A fitted model's guesses (not simulated directly).

According to ML-r2SCAN meta-GGA, YBiNi2O6 [R3] has an absolute value of the hydrostatic piezoelectric charge coefficient of 5.52 pC/N.
According to ML-r2SCAN meta-GGA, Ga₂CO [P-4m2] has an absolute value of the hydrostatic piezoelectric charge coefficient of 0.08 pC/N.
At the ML-r2SCAN+rVV10 and r2SCAN level, Ga₂₁CoAg₇P₁₄Se₁₅ [R3c] shows an absolute value of the hydrostatic piezoelectric charge coefficient of 0.37 pC/N.
At the ML-r2SCAN meta-GGA level, SrAl₂(LaO₄)₂F₂ [P2₁2₁2₁] shows an absolute value of the hydrostatic piezoelectric charge coefficient of 0.00 pC/N.
According to ML-r2SCAN meta-GGA, yttrium titanium oxide (YTiO₃) [P2] has an absolute value of the hydrostatic piezoelectric charge coefficient of 1.71 pC/N.
At the ML-r2SCAN+rVV10 and r2SCAN level, gallium sulfide (Ga₂S₃) [I4₁md] shows an absolute value of the hydrostatic piezoelectric charge coefficient of 0.99 pC/N.
According to ML-r2SCAN+rVV10 and r2SCAN, MgGa₂TeSe₃ [P1] has an absolute value of the hydrostatic piezoelectric charge coefficient of 0.54 pC/N.
At the ML-r2SCAN+U and HSE06 level, YAlCr2B4O12 [P-4] shows an absolute value of the hydrostatic piezoelectric charge coefficient of 0.10 pC/N.
According to ML-r2SCAN meta-GGA, cesium silver zirconium selenide (Cs₂Ag₂ZrSe₄) [C222] has an absolute value of the hydrostatic piezoelectric charge coefficient of 0.03 pC/N.
According to ML-r2SCAN+rVV10 and r2SCAN, TeN₂ [C2] has an absolute value of the hydrostatic piezoelectric charge coefficient of 20.76 pC/N.
At the ML-r2SCAN meta-GGA level, Sc3Al3InB4AsO18 [P21] shows an absolute value of the hydrostatic piezoelectric charge coefficient of 0.96 pC/N.
According to ML-r2SCAN meta-GGA, cadmium beryllium oxide (CdBeO₂) [I-42d] has an absolute value of the hydrostatic piezoelectric charge coefficient of 0.02 pC/N.